Machine-learning estimates, not calculations

formula; space group; case; method; remark; result
HfO2; Pca21; complex of copper at a hafnium site and nitrogen in place of one oxygen atom; surrogate HSE06; shallow levels aren't counted; E(+2/+1) − E_VBM 2.01 eV
silicon; -; Ag substituting for Si next to a Cl atom at an interstitial site; ML-estimated HSE06; shallow levels aren't counted; 0/-1 level relative to the VBM 0.9 eV
3C-SiC; F-43m; nearest-neighbor pair of fluorine replacing a carbon atom and a silver atom occupying a carbon site; estimated HSE06; shallow levels aren't counted; transition level above valence band (0/-1) 2.04 eV
β-Si3N4; -; B on Si's site next to C on N's site; surrogate HSE06; shallow levels aren't counted; location of ε(-1/-2) above the valence band edge 3.25 eV
alpha-Al2O3; R-3c; substitutional C on the O sublattice paired with In replacing an Al atom; surrogate HSE06; shallow levels aren't counted; +4/+3 thermodynamic level (from VBM) 1.57 eV
BN; F-43m; nearest-neighbour configuration of the P-on-B substitution and C on the B sublattice; estimated HSE06; shallow levels aren't counted; ε(+3/+1) above the valence band maximum 3.07 eV
diamond (C); -; Si_C-F_i complex; ML-predicted HSE06; shallow levels aren't counted; 0/-1 charge-state transition energy above the VBM 0.77 eV
orthorhombic Si2N2O; -; complex of an interstitial Cu atom and an empty N lattice site at nearest-neighbour separation; ML-estimated HSE06; shallow levels aren't counted; transition level above valence band (+1/0) 2.12 eV
cubic Sc2O3; Ia-3; nearest-neighbour configuration of As occupying one Sc site and a single C atom replacing O; ML-predicted HSE06; shallow levels aren't counted; thermodynamic charge transition level (+4/+2) from the valence band 2.34 eV
low quartz (SiO2); -; C_O-O_i complex; surrogate HSE06; shallow levels aren't counted; (0/-1) level measured from the valence band maximum 5.16 eV
beta-Ga2O3; C2/m; B_Ga-Li_Ga complex; ML-predicted HSE06; shallow levels aren't counted; 0/-1 thermodynamic level (from VBM) 1.43 eV
α-SnO; -; C on O's site next to C on O's site; ML-HSE06; shallow levels aren't counted; transition level above valence band (+4/+1) 0.39 eV